Estimates for ideal, clean interfaces

[estimated r2SCAN+rVV10] film of hexagonal Sr (10-11) on hexagonal Be (10-11): ideal work of separation (W_sep) = 1.8 J/m2
[estimated r2SCAN+rVV10] I4/mmm TiGa3(101) on P-6m2 MoP(10-11): ideal work of separation (W_sep) = 3.1 J/m2
[estimated r2SCAN+rVV10] film of cubic LaZn (100) on orthorhombic VB (010): ideal work of separation (W_sep) = 3.6 J/m2
[estimated r2SCAN+rVV10] film of monoclinic Bi2O3 (010) on hexagonal WSe2 (0001): ideal work of separation (W_sep) = 0.3 J/m2